Estimates, from a fitted model

# ML-estimated formation energy [eV per atom]; ML-estimated highest optical mode frequency [cm^-1]; ML-estimated Young's modulus [GPa]; ML-estimated shear modulus [GPa]; ML-estimated thermal conductivity k [W/(cm K)]
HPrO2: -2.80 2337 100 39 0.0289
YNO: -2.48 1006 190 71 0.065
cubic Sr0.94Ba0.06O [Fm-3m, #225]: -3.05 308 140 55 0.0450
TiNi2Sb: -0.53 235 130 47 0.117
Be3KBr3Cl4: -1.66 689 18 6.9 0.0099
TiH4SN2: -0.57 2841 34 13 0.0408
NiFeHf2: -0.39 224 160 59 0.161
SnC2: 0.66 942 290 120 0.97
In2Cl3: -1.09 255 17 6.8 0.0064
CeSrSe3: -2.08 211 59 23 0.0122
DyS3: -1.54 475 76 31 0.0319
V5Nb2SiO13: -2.72 857 210 80 0.0317
W3CoBr2Cl18: -0.92 448 20 7.8 0.0104
AgYCs2Cl6: -2.20 295 29 11 0.00481
orthorhombic Ag3P [Pmm2, #25]: 0.03 250 69 24 0.318
hexagonal Mg0.12Zn0.88O [P63mc, #186]: -1.95 598 120 44 0.136
As0.001Ge0.999: -0.02 292 120 50 0.298
AlOF: -3.73 787 260 110 0.250
O5As3: -1.37 868 33 14 0.0244
SC: 0.37 1486 6.7 2.7 0.071
MnCs4Cl6: -2.14 217 21 8 0.0067
Mo3In2Tl6O15: -1.61 890 39 15 0.0104
CuSO3: -1.14 1105 60 23 0.0186
TlRb4SbCl12: -1.55 330 14 5.7 0.0054
MgH2CrO5: -1.79 2328 68 27 0.0319
TbScGa: -0.60 223 90 37 0.058
Sr3N: -0.51 283 18 6.9 0.296
SrSiF6: -3.81 743 67 27 0.0268
Li4OF6: -2.25 758 55 21 0.0218
Tl2SnBr4: -0.88 128 21 8 0.00351
tetragonal HgY2 [I4/mcm, #140]: -0.45 134 71 26 0.093
RhBr3: -0.59 247 35 13 0.0196